Task: estimate the ML-r2SCAN+rVV10 result for monoclinic RbLa₁₅Y₃In₂Te₁₈ in C2.
Answer: G 26 GPa